Machine-learning estimates, not calculations

Q: What does ML-estimated HSE06 give for interstitial Ag in charge state +2 in HfO2 [Pca21] (polar orthorhombic)?
A: The energy barrier for diffusion (excluding formation) is 1.73 eV.

Q: What does estimated HSE06 give for the Co_i-Mn_i pair in 4H-SiC?
A: The fixed-charge binding energy (q = +4) is -1.06 eV.